Estimates, from a fitted model

Columns: ML-estimated shear modulus G [GPa]; ML-estimated bulk modulus K [GPa]
SnBi2S4 = 21.7, 40
TbSeBr = 15.6, 28
CSSb2 = 14.4, 24
InTi6GeC4 = 122, 170
BiRb5S4 = 8.3, 17
FeSbPt2 = 39.5, 170
Fe0.7Cu0.3 = 54, 130
Al0.34In0.66N = 77, 160